# Estimates from a network trained on simulations for possibly hypothetical materials (not calculations)

non-crystalline W–Si (42 at.% W and 58 at.% Si, mass density 2.342 g cm⁻³); ML-r2SCAN meta-GGA (remark: a learned potential made the glass); static k value: 18.1
non-crystalline BSiZnPOx (B:Si:Zn:P = 48:35:12:5); ML-r2SCAN meta-GGA (remark: a learned potential made the glass); static k value: 4.37
amorphous Mo57Zr19Ge12Al12 oxide; ML-r2SCAN meta-GGA (remark: a learned potential made the glass); static k value: 11.4
non-crystalline SnWGaOx (Sn:W:Ga = 64:24:12); ML-r2SCAN meta-GGA (remark: a learned potential made the glass); static k value: 13.5
non-crystalline SiBGaOx (Si:B:Ga = 85:11:4); ML-r2SCAN meta-GGA (remark: a learned potential made the glass); static k value: 3.83
non-crystalline YHfLaSiOx (Y:Hf:La:Si = 51:28:11:10); ML-r2SCAN meta-GGA (remark: a learned potential made the glass); static k value: 18.2
non-crystalline ZnInWSnOx (Zn:In:W:Sn = 47:23:21:9); ML-r2SCAN meta-GGA (remark: a learned potential made the glass); static k value: 15.1
amorphous Si61Cr24Ti15 oxide; ML-r2SCAN meta-GGA (remark: a learned potential made the glass); static k value: 6.47